{"formula": "Fm-3m CaF2(111) on P2/c InTaO4(010)", "xc": "ML-r2SCAN+rVV10 with HSE06 band edges", "valence band offset Ev(CaF2) − Ev(InTaO4) [eV]": -2.26}
{"formula": "Cmce Ba5Sb4(100) on P42/mnm MgF2(110), fit 2", "xc": "ML-r2SCAN+rVV10 with HSE06 band edges", "valence band offset Ev(Ba5Sb4) − Ev(MgF2) [eV]": 6.56}
{"formula": "trigonal MgAl2C2(10-11) covered by rhombohedral BaTiF6(01-12), fit 3", "xc": "ML-r2SCAN+rVV10 with HSE06 band edges", "valence band offset Ev(BaTiF6) − Ev(MgAl2C2) [eV]": -5.99}
{"formula": "trigonal CaI2(0001) covered by CsCl-type TlCl(110), fit 2", "xc": "ML-r2SCAN+rVV10 with HSE06 band edges", "valence band offset Ev(TlCl) − Ev(CaI2) [eV]": 1.00}
{"formula": "rock-salt LiI(111) covered by rock-salt LiF(100)", "xc": "ML-r2SCAN+rVV10 with HSE06 band edges", "valence band offset Ev(LiF) − Ev(LiI) [eV]": -4.64}
{"formula": "Aea2 Si2CN4(100) on Fm-3m NaBr(100)", "xc": "ML-r2SCAN+rVV10 with HSE06 band edges", "valence band offset Ev(Si2CN4) − Ev(NaBr) [eV]": 0.17}
{"formula": "F-43m ZnSe(100) on Fd-3m C(100), fit 2", "xc": "ML-r2SCAN+rVV10 with HSE06 band edges", "valence band offset Ev(ZnSe) − Ev(C) [eV]": 0.10}
{"formula": "tetragonal Zr3GeO8(001) covered by L-Mg2NF(001)", "xc": "ML-r2SCAN+rVV10 with HSE06 band edges", "valence band offset Ev(Mg2NF) − Ev(Zr3GeO8) [eV]": 2.42}
{"formula": "trigonal ZrSe2(0001) covered by cubic RbF(100), fit 2", "xc": "ML-r2SCAN+rVV10 with HSE06 band edges", "valence band offset Ev(RbF) − Ev(ZrSe2) [eV]": -1.70}
{"formula": "P-4m2 HgCdTe2(100) [zincblende (110)] on Fm-3m SrSe(100)", "xc": "ML-r2SCAN+rVV10 with HSE06 band edges", "valence band offset Ev(HgCdTe2) − Ev(SrSe) [eV]": 0.79}
{"formula": "monoclinic SrSiO3(10-1) covered by α-Ge3N4(10-10)", "xc": "ML-r2SCAN+rVV10 with HSE06 band edges", "valence band offset Ev(Ge3N4) − Ev(SrSiO3) [eV]": 2.11}
{"formula": "hexagonal AgCoO2(10-10) covered by cubic Ge(110)", "xc": "ML-r2SCAN+rVV10 with HSE06 band edges", "valence band offset Ev(Ge) − Ev(AgCoO2) [eV]": 1.67}
{"formula": "cubic CdSe(110) covered by cubic ZrO2(111)", "xc": "ML-r2SCAN+rVV10 with HSE06 band edges", "valence band offset Ev(ZrO2) − Ev(CdSe) [eV]": -1.97}
{"formula": "fluorite CaF2(110) covered by rhombohedral NaYS2(0001)", "xc": "ML-r2SCAN+rVV10 with HSE06 band edges", "valence band offset Ev(NaYS2) − Ev(CaF2) [eV]": 3.97}
{"formula": "orthorhombic BaMgF4(010) covered by hexagonal ScAl3C3(0001)", "xc": "ML-r2SCAN+rVV10 with HSE06 band edges", "valence band offset Ev(ScAl3C3) − Ev(BaMgF4) [eV]": 7.04}
{"formula": "α-GaGeTe(0001) covered by 4H-CdBr2(0001) [4H polytype]", "xc": "ML-r2SCAN+rVV10 with HSE06 band edges", "valence band offset Ev(CdBr2) − Ev(GaGeTe) [eV]": -3.21}
{"formula": "cubic InP(110) covered by rhombohedral RbHoSe2(10-11)", "xc": "ML-r2SCAN+rVV10 with HSE06 band edges", "remark": "4f levels left out", "valence band offset Ev(RbHoSe2) − Ev(InP) [eV]": -0.28}
{"formula": "monoclinic BiVO4(010) covered by rhombohedral Al2O3(01-12)", "xc": "ML-r2SCAN+rVV10 with HSE06 band edges", "valence band offset Ev(Al2O3) − Ev(BiVO4) [eV]": -0.72}
{"formula": "P63/mmc K3As(10-10) on P-3m1 CaMg2Sb2(0001)", "xc": "ML-r2SCAN+rVV10 with HSE06 band edges", "valence band offset Ev(K3As) − Ev(CaMg2Sb2) [eV]": -0.12}
{"formula": "tetragonal Sr2TiO4(001) covered by rhombohedral Sb2Te3(0001)", "xc": "ML-r2SCAN+rVV10 with HSE06 band edges", "valence band offset Ev(Sb2Te3) − Ev(Sr2TiO4) [eV]": 0.60}
{"formula": "tetragonal CuInSe2(101) covered by orthorhombic CaNb2O4(100)", "xc": "ML-r2SCAN+rVV10 with HSE06 band edges", "valence band offset Ev(CaNb2O4) − Ev(CuInSe2) [eV]": 0.44}
{"formula": "R-3m CsICl2(10-11) on R-3m Bi2Te3(0001)", "xc": "ML-r2SCAN+rVV10 with HSE06 band edges", "valence band offset Ev(CsICl2) − Ev(Bi2Te3) [eV]": -1.23}
{"formula": "C2/c SrGa4O7(100) on Pmc21 ScAlN2(100) [wurtzite (11-20)]", "xc": "ML-r2SCAN+rVV10 with HSE06 band edges", "valence band offset Ev(SrGa4O7) − Ev(ScAlN2) [eV]": -1.53}
{"formula": "tetragonal SrHCl(001) covered by rhombohedral LaCuO2(01-12)", "xc": "ML-r2SCAN+rVV10 with HSE06 band edges", "valence band offset Ev(LaCuO2) − Ev(SrHCl) [eV]": 1.01}